Learned estimates of DFT results for known or invented materials

MgS/Zn0.75Cd0.25Se0.9375Te0.0625 on ZnSe(001)
functional: ML-HSE06 with spin–orbit coupling
remark: this method failed a lab check
conduction band offset of Zn0.75Cd0.25Se0.9375Te0.0625 with respect to MgS: -0.83 eV